Calculated results with some random noise added

approximate HSE06 predicts that an Y–Si defect pair (Y$_{\mathrm{Hf}}$–Si$_{\mathrm{Hf}}$) in orthorhombic hafnium oxide (space group #29) (remark: the host may rearrange around Si_Hf–Y_Hf(+2); the host may rearrange around Y_Hf(+1)) has an E$_{bind}$ (Si$_{\mathrm{Hf}}^{•}$ + Y$_{\mathrm{Hf}}^{•}$ ⇌ (Si$_{\mathrm{Hf}}$-Y$_{\mathrm{Hf}}$)$^{••}$, energy released on pairing) of 0.12 eV.